# Estimates from a network trained on simulations for real and hypothetical materials

SrZn2As2 (space group P-3m1), Li on Zn's site by ML-hybrid DFT (HSE06) (remark: further charges may be stable) => (0/−) level relative to the valence band maximum 0.0 eV
tetragonal ZrRhIn₅ (space group P4/mmm, no. 123) by ML-DFT (r2SCAN) => shear modulus of elasticity 37 GPa
cubic Li₂RhBi (space group F4̄3m, no. 216), (110) face by ML-r2SCAN+rVV10 => work function φ 3.9 eV
trigonal InGeSe₃ (space group P3̄1m, no. 162) by ML-DFT (r2SCAN) => compression modulus 23 GPa
Zn2OS (space group R-3c), O migration by the vacancy mechanism, charge: -2, path: the easiest by ML-HSE06 on a learned potential's paths => migration energy barrier 1.5 eV
tetragonal TiPd₄Zn₃ (space group I4/mmm, no. 139), (114) face by an ML model of the study of adsorption in HSE06 (starting from r2SCAN's structures) => E_ads(S) from HSE06 -1.8 eV
orthorhombic ScTiMnPdC (space group Cmcm, no. 63) by ML-DFT (r2SCAN) => heat of formation -0.6 eV/atom
PtSb(101̄0) on Nb₂O₅(100) by ML-r2SCAN+rVV10 (remark: this method failed a lab check) => ideal work of separation 0.4 J m⁻²